Estimated by a model fitted to DFT

Crystal; Symmetry; Case; Functional; Remark; Result
ceria (CeO2); Fm-3m; Te_O-Cu_i pair; surrogate HSE06; shallow levels aren't counted; trap depth Ec − Et (+8/+7) 3.04 eV
low quartz (SiO2); -; Ge_Si-Be_i pair; estimated HSE06; shallow levels aren't counted; trap depth Ec − Et (0/-2) 0.26 eV
MgO; -; Be_Mg-Ti_Mg pair; estimated HSE06; shallow levels aren't counted; trap depth Ec − Et (0/-1) 0.26 eV
α-Al2O3; R-3c; P_O-Y_Al pair; ML-estimated HSE06; shallow levels aren't counted; trap depth Ec − Et (0/-1) 4.26 eV
monoclinic ordered Hf0.5Zr0.5O2; Pc; Ca_Zr-N_i pair, ordered mixed crystal; estimated HSE06; shallow levels aren't counted; trap depth Ec − Et (-1/-3) 2.6 eV
monoclinic HfO2; P21/c; interstitial Cu next to interstitial Hf; surrogate HSE06; shallow levels aren't counted; trap depth Ec − Et (-1/-2) 0.21 eV
GaAs; -; K_Ga-Li_i pair; surrogate HSE06; shallow levels aren't counted; trap depth Ec − Et (0/-1) 1.08 eV
ZnTe; -; Al_Zn-W_Zn pair; ML-HSE06; shallow levels aren't counted; trap depth Ec − Et (+2/+1) 1.62 eV
beta-Ga2O3; -; Cu_Ga-Ge_Ga pair; ML-estimated HSE06; shallow levels aren't counted; trap depth Ec − Et (+2/+1) 3.93 eV
h-BN; P63/mmc; Sc_B-Sr_B pair; estimated HSE06; shallow levels aren't counted; trap depth Ec − Et (-1/-2) 0.14 eV
hexagonal La2O3; P-3m1; Ta on La's site next to W on La's site; estimated HSE06; shallow levels aren't counted; trap depth Ec − Et (+4/+3) 2.63 eV
AlN; -; O_N-Na_i pair; estimated HSE06; shallow levels aren't counted; trap depth Ec − Et (+2/0) 1.49 eV
alpha-quartz GeO2; -; C_Ge-V_Ge pair; surrogate HSE06; shallow levels aren't counted; trap depth Ec − Et (0/-1) 2.01 eV
rutile TiO2; P42/mnm; As_O-Hf_Ti pair; ML-estimated HSE06; shallow levels aren't counted; trap depth Ec − Et (+3/+1) 1.54 eV
2H-WSe2; -; O_Se-Sn_W pair; surrogate HSE06; shallow levels aren't counted; trap depth Ec − Et (-1/-2) 0.76 eV